Rough figures, taken from calculations and perturbed at random

diamond cubic Si [Fd-3m], In on Si's site next to a vacancy of Si by approximate HSE06 hybrid DFT → Eb for In(Si)¹⁻ + V(Si)¹⁻ -> (In(Si)–V(Si))²⁻ (positive = bound) 1.65 eV
gallium mononitride, (Mn(Ga) + P(N)) complex by approximate HSE06 hybrid DFT → Eb for Fermi energy at mid-gap (positive = bound) 0.26 eV
quartz (silicon(IV) oxide) [P3₂21, no. 154], (B(Si) + F(O)) complex by approximate HSE06 hybrid DFT → Eb for B(Si)¹⁻ + F(O)¹⁺ -> (B(Si)–F(O))⁰ (positive = bound) 2.73 eV
monoclinic HfO2 [P21/c], Si on Hf's site next to W on Hf's site by approximate HSE06 hybrid DFT → Eb for Fermi energy at mid-gap (positive = bound) 0.5 eV
ordered Hf₀.₅Zr₀.₅O₂ [Pc, no. 7], (La(Hf) + Y(Zr)) complex, alloy in an ordered configuration by approximate HSE06 hybrid DFT → Eb for Fermi energy at mid-gap (positive = bound) -0.01 eV
4H-carborundum, (B(C) + V(C)) complex by approximate HSE06 hybrid DFT → Eb for Fermi energy at mid-gap (positive = bound) 1.17 eV
aluminium nitride, (O(N) + Zr(Al)) complex by approximate HSE06 hybrid DFT → Eb for O(N)¹⁻ + Zr(Al)⁰ -> (O(N)–Zr(Al))¹⁻ (positive = bound) 1.5 eV
disilicon dinitride oxide [Cmc2₁, no. 36], (F(O) + V(Si)) complex by approximate HSE06 hybrid DFT (remark: the host may rearrange around F_O–v_Si(+1); v_Si can rearrange into a lower defect) → Eb for F(O)¹⁺ + V(Si)⁰ -> (F(O)–V(Si))¹⁺ (positive = bound) 2.94 eV
baddeleyite (zirconium(IV) oxide), (N(O) + Y(Zr)) complex by approximate HSE06 hybrid DFT → Eb for N(O)¹⁻ + Y(Zr)¹⁻ -> (N(O)–Y(Zr))²⁻ (positive = bound) -0.56 eV
zinc blende Si₀.₅Ge₀.₅, (Ga(Si) + Hᵢ) complex, alloy in an ordered configuration by approximate HSE06 hybrid DFT → Eb for neutral defects (positive = bound) 1.6 eV
gallium monoarsenide, (Ga(As) + Zn(Ga)) complex by approximate HSE06 hybrid DFT → Eb for neutral defects (positive = bound) 0.53 eV
alpha-Al2O3 [R-3c], Ca on Al's site next to N on O's site by approximate HSE06 hybrid DFT (remark: Ca_Al–N_O(+5) may not be converged) → Eb for Ca(Al)²⁺ + N(O)³⁺ -> (Ca(Al)–N(O))⁵⁺ (positive = bound) 2.12 eV